Rough figures, taken from calculations and perturbed at random.

Approximate r²SCAN | substitutional P on the As site at the In<sub>0.5</sub>Al<sub>0.5</sub>As/In<sub>0.5</sub>Ga<sub>0.5</sub>As(001) interface (0.72×10¹⁴ per cm²) | segregation energy (from the interior of In0.5Al0.5As) | 0.0 eV
Note on tetragonal Zn<sub>3</sub>P<sub>2</sub>(100)/orthorhombic CaTiO<sub>3</sub>(001): work of separation with approximate r2SCAN+rVV10 is about 1.47 J/m².
This section concerns R3m InSe(0001) on P42/mnm MgF2(101), whose conduction offset (film less substrate) in approximate r2SCAN+rVV10 with HSE06 band edges is -3.96 eV.
Turning to S in Ni at 550 K, the approximate r²SCAN segregation energy at the deepest site amounts to -1.8 eV.
The metastable transition level below conduction band (-1/-2) for C on Al's site next to Hf on Al's site in α-Al2O3 (R-3c) (remark: C_Al–Hf_Al(-2) has rearranged away from the named sites), according to approximate HSE06, is 2.21 eV.
The approximate HSE06 with spin–orbit coupling functional places the hole barrier from the first layer into the second for the Zn<sub>0.9375</sub>Cd<sub>0.0625</sub>S<sub>0.5625</sub>Se<sub>0.4375</sub>/Ge heterojunction, strained to Ge (110) at about -1.87 eV.
Turning to a vertical GeS/GaS heterostructure of monolayers, the approximate r2SCAN+rVV10 with HSE06 band edges electron barrier from the lower sheet into the upper amounts to 0.75 eV.
Modelling zinc hopping between interstitial positions in bulk 2H-MoS<sub>2</sub> (P6<sub>3</sub>/mmc, +2 charge state) with approximate HSE06, one finds that the migration barrier (within the (0 0 1) plane) is 0.1 eV.
Checked the approximate r2SCAN+rVV10 with HSE06 band edges valence offset (film less substrate) for R-3m RbNdS2(10-14) on F-43m AlSb(110) (remark: 4f levels left out) and got -1.94 eV.
For the unrelaxed work of separation of a-ZrO<sub>2</sub> with a Ba<sub>3</sub>Ni overlayer (remark: a learned potential made the glass), approximate r²SCAN yields 3.09 J/m².
The table lists the approximate HSE06 top of the highest hop in which the guest moves for the scandium–vacancy pair moving on the zinc sublattice in zinc-blende ZnSe (F-43m, -1 charge state) as 0.2 eV.
Our approximate r²SCAN estimate of the partition energy (inside In0.5Ga0.5As less inside InP) for B replacing Ga or In at the interface of In<sub>0.5</sub>Ga<sub>0.5</sub>As grown on InP(001) (1.43×10¹⁴ per cm²) is about 0.00 eV.
